Machine-learning estimates, not calculations

* wurtzite GaN (P63mc), one Ga atom in an interstitial position paired with one F atom in place of a host N atom at nearest-neighbour distance: estimated HSE06 defect-pair binding energy for F_N(+2) + Ga_i(+3) → F_N–Ga_i(+5) -2.47 eV
* zinc-blende InP, calcium atom occupying an indium site next to iron in place of one indium atom: ML-predicted HSE06 binding energy (positive if they attract) (Ca_In(-1) + Fe_In(-1) → Ca_In–Fe_In(-2)) -0.26 eV
* orthorhombic Si2N2O, Hf_Si-Na_i complex: ML-estimated HSE06 binding energy (positive if they attract) (Fermi level at the valence band's top) 0.36 eV
* ferroelectric orthorhombic HfO2, Li substituting for Hf next to Li on the Hf site: ML-HSE06 binding energy with pair and constituents neutral 1.64 eV
* zinc-blende GaP, I on P's site next to interstitial Cr: estimated HSE06 complex binding energy with E_F at the valence band's top -0.9 eV
* 3C-SiC, substitutional Ge on the Si site and one Re atom in place of a host C atom side by side: ML-estimated HSE06 binding energy (Fermi level at the valence band's top) 0.14 eV
* rhombohedral LaAlO3 (R-3c), nearest-neighbour pair of F on the O sublattice and a single Cl atom replacing O: ML-HSE06 binding energy, neutral complex from neutral partners 0.14 eV
* C (Fd-3m), S on C's site next to interstitial Cr: ML-predicted HSE06 fixed-charge binding energy (q = +1) 2.5 eV
* diamond cubic Si (Fd-3m), W occupying one Si site in the first coordination shell of Zn substituting for Si: estimated HSE06 stabilization energy of the pair in W_Si(+2) + Zn_Si(-1) → W_Si–Zn_Si(+1) 1.85 eV
* 2H-WSe2 (P63/mmc), As on the Se sublattice directly beside Mg occupying one W site: estimated HSE06 binding energy (positive if they attract) (As_Se(-1) + Mg_W(0) → As_Se–Mg_W(-1)) 0.5 eV
* hexagonal La2O3, complex of C on the O site and Li at a La site: ML-estimated HSE06 neutral binding energy 5.32 eV
* α-quartz SiO2, arsenic replacing a silicon atom next to a potassium interstitial: ML-HSE06 binding energy (positive if they attract) (Fermi level at the valence band's top) -1.13 eV
* HfZrO4 (Pc), La on the Hf site paired with an extra, interstitial C atom, an ordered alloy: ML-predicted HSE06 binding energy (attraction positive) for La_Hf(-1) + C_i(+1) → La_Hf–C_i(0) 0.53 eV
* quartz-type GeO2, Zr_Ge-O_i complex: ML-estimated HSE06 binding energy, neutral complex from neutral partners 0.55 eV
* CuAu-I ordered InGaAs2 (P-4m2), C atom occupying an As site next to interstitial Na, an ordered alloy: estimated HSE06 E_B (neutral) 0.92 eV
* alpha-Al2O3 (R-3c), Li on Al's site next to Zr on Al's site: surrogate HSE06 binding energy (Fermi level at mid-gap) 1.32 eV
* Cu2O (Pn-3m), La on Cu's site next to W on Cu's site: ML-HSE06 binding energy with the Fermi level at mid-gap -0.06 eV
* InGaZnO4 (P2/m), 1NN complex of the Li_Zn substitutional defect with Ag substituting for Zn, an ordered alloy: ML-estimated HSE06 complex binding energy for total charge -2 -0.32 eV
* zinc-blende GaAs, interstitial C next to interstitial K: ML-HSE06 binding energy (positive if they attract) (C_i(0) + K_i(+1) → C_i–K_i(+1)) 0.49 eV
* SiGe, ordered as zinc blende (the real alloy is random), extra, interstitial Co atom beside substitutional Mg on the Ge sublattice: estimated HSE06 binding energy with the Fermi level at mid-gap 1.07 eV
* bulk 2H-MoS2, I substituting for S next to a Se atom occupying a S site: ML-predicted HSE06 complex binding energy with E_F at mid-gap -0.08 eV
* cubic AlAs, In at an Al site paired with a Zr_Al substitution: ML-estimated HSE06 reaction energy gain for In_Al(0) + Zr_Al(+1) → In_Al–Zr_Al(+1) 0.04 eV
* sphalerite-type CdTe, N_Te-K_i pair: ML-estimated HSE06 stabilization energy of the pair in N_Te(-1) + K_i(+1) → N_Te–K_i(0) 0.48 eV
* beta-Si3N4, nearest-neighbour pair of Ba on the Si sublattice and Cd occupying one Si site: ML-estimated HSE06 binding energy (positive if they attract) (Ba_Si(0) + Cd_Si(-1) → Ba_Si–Cd_Si(-1)) 1.04 eV
* wurtzite AlN (P63mc), Ca on Al's site next to Mn on Al's site: ML-HSE06 pair binding energy for a Fermi level at mid-gap -0.2 eV
* zinc-blende GaSb (F-43m), nearest-neighbour pair of S on the Sb sublattice and Sc at a site normally held by Ga: ML-estimated HSE06 neutral binding energy 0.44 eV
* zincite (ZnO), nearest-neighbor pair of an extra, interstitial lithium atom and a F_O substitution: ML-HSE06 E_B (neutral) -0.54 eV
* zircon-type ZrSiO4, Al in place of one Si atom next to interstitial C: estimated HSE06 binding energy for Al_Si(-1) + C_i(0) → Al_Si–C_i(-1) 0.33 eV